Au2Bi on CdS(0001) | ML-r2SCAN meta-GGA | interfacial energy σ: 0.28 J m⁻²
RhO2/BAs (001) | ML-r2SCAN meta-GGA | interfacial energy σ: -3.44 J m⁻²
PtSi/CdSe (10-10) | ML-r2SCAN meta-GGA | interfacial energy σ: 0.84 J m⁻²
V3Ir/c-BN (110) | ML-r2SCAN meta-GGA | interfacial energy σ: 3.90 J m⁻²